Machine-learning estimates, not calculations

## hexagonal La2O3 [P-3m1], nitrogen at an oxygen site next to silicon replacing an oxygen atom
ML-estimated HSE06 results
binding energy for N_O(-1) + Si_O(-2) → N_O–Si_O(-3): -0.08 eV